Estimated by a model fitted to DFT

Formula & Symmetry & System & Theory & Remark & Result \\
\hline
4H-SiC & P63mc & Bi occupying one C site next to B occupying one Si site & ML-predicted HSE06 & shallow levels aren't counted & transition level above valence band (+1/0) 0.76 eV \\
monoclinic HfO2 & P21/c & substitutional Si on the Hf site adjacent to As substituting for O & ML-HSE06 & shallow levels aren't counted & +1/-1 level, VBM-referenced 2.59 eV \\
α-Al2O3 & - & single B atom replacing Al directly beside Mg at a site normally held by Al & ML-HSE06 & - & binding energy of the -1 complex 0.21 eV \\